Estimates, from a fitted model

# ML-estimated enthalpy of formation from the elements [eV atom⁻¹]; ML-estimated thermal conductivity [W m⁻¹ K⁻¹]; ML-estimated compression modulus [GPa]; ML-estimated thermal expansion coefficient [10⁻⁶/K]; ML-estimated Debye temperature Θ_D [K]
MnN₂ 0.06 15.5 104 14.0 490
BiSBr₀.₁₁F₀.₈₉ -1.2 0.94 40.8 19.3 189
LaNiP (space group P6₃/mmc) -1.2 8.2 102 12.6 316
CoAsO4 -1.3 7.2 61 9.9 409
N5Co2 0.43 23.5 138 11.5 526
Nb₄ReCl₅O₆ -2.1 2.88 56 11.3 281
SeO -0.55 3.74 18.6 32.3 189
CaLaRu₄ -0.11 10.9 134 9.7 221
F₆GdLi₃ (space group C2/c) -3.7 2.66 65 21.5 425
Nd₂Sn₂Te₇ (space group Fd-3m) -0.9 0.56 43.2 14.8 176
SmS0.8Se0.2 -2.2 13.7 59 15.2 249
CaRu 0.02 28.6 75 13.7 257
Li₃HoCrI₃O₁₂ -1.6 1.03 56 20.1 336
FeAs₂F₁₃ -2.3 1.83 17.1 22.4 213
BiSe₀.₃₃S₀.₆₇I (space group Pnma) -0.39 0.61 23.8 22.3 133
DyOF -4.2 5.1 143 12.6 403
ZrTiS₄ (space group Pbcn) -1.6 2.84 43.6 14.1 305
NiW6O13 -1.9 7.6 247 6.3 434
BeIn₈O₈ -1.6 5.6 100 8.0 308
LiSe -1.0 1.60 27.5 26.5 262
Na₄MgCd₂Ge₃O₁₁ -2.0 2.55 71 10.4 363
K₂ZnO₂ -1.6 2.47 48.4 21.2 309
YPt₁₃ -0.18 34.4 252 8.1 245
CeAsS₄ -1.1 1.55 40.1 12.2 253
Rb₂BaF₄ -3.4 1.30 33.5 26.4 232
Tb6Cl4O2 -2.4 2.14 65 16.5 255
LiAl₀.₁₁Zn₀.₈₉ -0.22 43.3 43.3 30.4 343
V2.29Cr0.3Ti0.246H0.164O5 -2.6 2.66 172 10.3 565
EuOF (space group P2₁/c) -3.8 4.40 128 12.0 359
YB₃ -0.62 35.6 161 7.4 738
Lu₂O₁₅Yb₆Zn₃ -3.3 3.77 147 7.9 390
SrIn -0.50 17.4 28.6 20.8 189